Estimates, from a fitted model

Each compound, then its ML-estimated bandgap [electronvolts]
AlP0.99Ni0.01 2.44
AsFeH3S5 1.85
Cs4CdSb2Cl12 3.07
As2S1.2Se1.8 1.99
Ge0.9Sn0.1Se 1.08
Li2Bi4O7 2.71
TlHg2SeBr3 2.49
Nd2Ti0.15Ge0.85O5 4.45
Na2TaI3O11 3.71
CsLiPtS3 1.67
Ba4LaGe3BiSe13 1.63
Sr0.1Eu0.9O 1.22
K2ZnSiSe4 3.05
ScVO3 1.60
Tl2Ge0.75Sn0.25As2S6 1.90
Ag2Ga2Se3S0.9Te0.1 1.94
Na4ScAu3O8 2.24
CoBrO 2.49
Zn0.99Ag0.01S 3.64
Ba0.9B0.1Fe2O4 (P63) 2.49
Zn0.1Hg0.9S 1.29
Rh0.99Mn0.01Sb3 (Im-3) 0.23
K0.06Rb1.94Hg3Te4 1.50
LaSe0.8S0.2O 1.78
CsTi0.64W1.36O6 3.31
Sb1.84As0.16Te3 0.32
KYSiS4 3.63
Cu1.99Zn0.9785Mn0.0515Sn0.99Se4 1.07
BiOBr0.47I0.53 1.84
Ga1.06Cu0.5Se2.94 1.47
Nb0.28Ta0.72BO4 4.48
Sr2CaSO6 5.55